Values estimated by a neural network for real and hypothetical materials (not calculations).

Crystal	Symmetry	Functional	Result
Pb3Nb4O13	R3m, No. 160	ML-DFT (r2SCAN)	electronic permittivity by r2SCAN 5.96
AlGa3P4	F-43m, No. 216	ML-HSE06, on the structure from r2SCAN+rVV10	electronic permittivity in HSE06 8.5
SrSi2S5	I-42d	ML-hybrid DFT (HSE06)	electronic permittivity 4.47
Y2InGaSn2Cl12	P312, No. 149	ML-hybrid DFT (HSE06)	electronic permittivity 3.41
Mg5P3H	P6_3/mcm, No. 193	ML-hybrid DFT (HSE06)	electronic permittivity 8.4
Ca4Cr3O10	P213	ML-r2SCAN+U and HSE06	electronic permittivity 4.81
AgHg3Po3SbO12	R3, No. 146	ML-r2SCANh	electronic permittivity 5.38
Ba2(PO4)I	Pbca, No. 61	ML-DFT (r2SCAN)	electronic permittivity 3.19